Estimates for ideal, clean interfaces

1. P4/mmm NbIr(100) on Pm-3m BaMoO3(100): ML-estimated r2SCAN+rVV10 W_sep 3.9 J/m2
2. ZrSi (001) on top of Ti₃Al (0001): ML-estimated r2SCAN+rVV10 W_sep 3.6 J/m2
3. CaMg₂As₂ (101̄1) on top of TiS₃ (001): ML-estimated r2SCAN+rVV10 W_sep 0.5 J/m2
4. Sb (0001) on a Ga₂O₃ (112̄0) (corundum structure) substrate: ML-estimated r2SCAN+rVV10 (remark: this method failed a lab check: a work of adhesion's change between two substrates) W_sep 0.4 J/m2
5. TaS₂ (0001) on top of cubic CdS (110): ML-estimated r2SCAN+rVV10 (remark: this method failed a lab check: work of separation) W_sep 0.3 J/m2
6. Hf (0001) on a PbO (001) (litharge type) substrate: ML-estimated r2SCAN+rVV10 (remark: this method failed a lab check: a work of adhesion's change between two substrates) W_sep 0.9 J/m2
7. Pm-3m TiIr3(110) on P-43m Cu3TaS4(110): ML-estimated r2SCAN+rVV10 (remark: this method failed a lab check: work of separation) W_sep 2.3 J/m2
8. Be (0001) on a PtSi (111) (MnP type) substrate: ML-estimated r2SCAN+rVV10 (remark: this method has passed no lab check, and failed one on pairs that react) W_sep 2.4 J/m2